Machine-learning estimates, not calculations

{"compound": "orthorhombic Ag3Sn (001) covered by cubic TiRu (111)", "method": "ML-predicted r2SCAN+rVV10", "W_sep [J m-2]": 3.27}
{"compound": "P63/mmc NiSb(10-11) on Pna21 ZnCl2(100)", "method": "ML-predicted r2SCAN+rVV10", "remark": "this method failed a lab check: work of separation", "W_sep [J m-2]": 1.11}
{"compound": "I4/mmm Sr4As2O(001) on I41/a HfGeO4(001)", "method": "ML-predicted r2SCAN+rVV10", "W_sep [J m-2]": 0.89}
{"compound": "hexagonal V2AlC (0001) covered by cubic ThN (100)", "method": "ML-predicted r2SCAN+rVV10", "W_sep [J m-2]": 2.75}
{"compound": "hexagonal VB2 (10-11) covered by tetragonal Nb4N5 (100)", "method": "ML-predicted r2SCAN+rVV10", "W_sep [J m-2]": 2.28}
{"compound": "rutile-type IrO2 (101) covered by hexagonal Ti (10-11)", "method": "ML-predicted r2SCAN+rVV10", "W_sep [J m-2]": 6.7}
{"compound": "L12 VRh3 (111) covered by tetragonal Nb4O5 (100)", "method": "ML-predicted r2SCAN+rVV10", "W_sep [J m-2]": 3.77}
{"compound": "rhombohedral Sb2TeSe2 (0001) covered by cubic Nb3Ge (111)", "method": "ML-predicted r2SCAN+rVV10", "remark": "this method failed a lab check: work of separation", "W_sep [J m-2]": 2.51}
{"compound": "AlB2-type YbSi2 (11-20) covered by trigonal Sc2C (01-11)", "method": "ML-predicted r2SCAN+rVV10", "W_sep [J m-2]": 1.79}
{"compound": "Cmc21 MoP2(111) on P63/mmc Ti(10-10)", "method": "ML-predicted r2SCAN+rVV10", "W_sep [J m-2]": 4.39}
{"compound": "tetragonal HfH2 (101) covered by tetragonal Ni3P (110)", "method": "ML-predicted r2SCAN+rVV10", "W_sep [J m-2]": 2.89}
{"compound": "polar orthorhombic ZrO2 (100) covered by pyroxene-type BiGaO3 (100)", "method": "ML-predicted r2SCAN+rVV10", "W_sep [J m-2]": 2.06}